A fitted model's guesses for known or invented materials (not calculations).

At the ML-r2SCAN level, largely disordered Hf₃Ni/a-SiO₂ (remark: a learned potential made the glass; this method failed a lab check) shows a gate electrode EWF of 3.60 eV.
According to ML-r2SCAN, largely disordered La/a-ZrO₂ (remark: a learned potential made the glass; this method failed a lab check) has a gate electrode EWF of 3.56 eV.
At the ML-r2SCAN level, LuTl/a-Al₂O₃ (remark: a learned potential made the glass; this method failed a lab check) shows a gate electrode EWF of 3.44 eV.
At the ML-r2SCAN level, crystalline Ni₃InN₄/a-SiO₂ (remark: a learned potential made the glass; this method failed a lab check) shows a gate electrode EWF of 4.09 eV.
At the ML-r2SCAN level, PtSc on amorphous SiO2 (remark: a learned potential made the glass; this method failed a lab check) shows a gate electrode EWF of 3.46 eV.
At the ML-r2SCAN level, In₃Pt/a-ZrO₂ (remark: a learned potential made the glass; this method failed a lab check) shows a gate electrode EWF of 4.00 eV.
According to ML-r2SCAN, largely disordered LuBi/a-Al₂O₃ (remark: a learned potential made the glass; this method failed a lab check) has a gate electrode EWF of 3.40 eV.
According to ML-r2SCAN, V₃Y/a-ZrO₂ (remark: a learned potential made the glass; this method failed a lab check) has a gate electrode EWF of 3.59 eV.
According to ML-r2SCAN, crystalline Ir₃Hf/a-HfO₂, with 2 interfacial O atoms per nm² (remark: a learned potential made the glass; this method failed a lab check) has a gate electrode EWF of 4.57 eV.
At the ML-r2SCAN level, crystalline Ru₃Ta/a-HfO₂ (remark: a learned potential made the glass; this method failed a lab check) shows a gate electrode EWF of 4.24 eV.
At the ML-r2SCAN level, Cu₃Ag/a-HfSiO₄ (remark: a learned potential made the glass; this method failed a lab check) shows a gate electrode EWF of 4.18 eV.
At the ML-r2SCAN level, Tc3Pt on amorphous HfO2 with 4.5 O/nm² between them (remark: a learned potential made the glass; this method failed a lab check) shows a gate electrode EWF of 4.84 eV.
According to ML-r2SCAN, W₃Os/a-HfO₂, with 2 interfacial O atoms per nm² (remark: a learned potential made the glass; this method failed a lab check) has a gate electrode EWF of 4.20 eV.
According to ML-r2SCAN, AlV on amorphous ZrO2 (remark: a learned potential made the glass; this method failed a lab check) has a gate electrode EWF of 3.73 eV.
According to ML-r2SCAN, largely disordered ZrBa/a-HfO₂ (remark: a learned potential made the glass; this method failed a lab check) has a gate electrode EWF of 3.28 eV.
According to ML-r2SCAN, IrY/a-HfO₂ (remark: a learned potential made the glass; this method failed a lab check) has a gate electrode EWF of 3.45 eV.